# Learned estimates of DFT results for real and hypothetical materials (not first-principles results)

formula; functional; remark; result
Be on 4H-SiC(000-1); ML-r2SCAN with HSE06 band edges; this method failed a lab check; electron barrier height 2.05 eV
KNbO3/SrZrO3 heterojunction on a (001) BaSnO3 substrate; an ML model of a dielectric-dependent hybrid + SOC; this method failed a lab check; valence band offset ΔEv (positive if lower in SrZrO3) 0.74 eV